Estimates, from a fitted model

compound | ML-estimated highest Γ-point phonon frequency [cm⁻¹]
LuGa3(InO3)4 (R32) | 706
PdFeS₂ | 390
Eu₀.₇Pr₀.₃O₀.₉₆ | 297
Ba₂Sr(BO₃)₂ | 1239
Ca₃Cd₃As₄O₁₆ | 902
AsHoO8Se2 | 930
Na₁.₄Tl₀.₆RuF₆ | 626
chlorine monofluoride | 644
Ba₃ZrZnSb₂O₁₁ | 767
Na2Ni(WO4)2 (P-1) | 915
Mg0.13Cd0.87CO3 | 1455
Ag3GaC6N6 (Pbcn) | 2305
AgP₂O₅ | 1309
Ni₀.₉₅Ba₀.₀₅F₂ | 522
Rb₃PrBr₆ | 171
Sc0.5Ga0.5N | 698